MgZnSn2GeO8 (Pma2) by ML-r2SCAN meta-GGA => mean atomic volume 11.0 Å3/atom
Ba4Th3O10 (Pbca) by ML-r2SCAN shifted to the HSE06 gap => predicted absorption onset relative to the band gap 0.377 eV
Ta3SiC2 (P63/mmc) by ML-r2SCAN meta-GGA => volume-normalized absorption cross section of a small nanosphere in water (400–700 nm) 14.1 μm²/μm³
MgCa2Rh3 (P4/mmm) by ML-r2SCAN meta-GGA => imaginary part of the dielectric constant due to interband transitions at 1 eV 17.2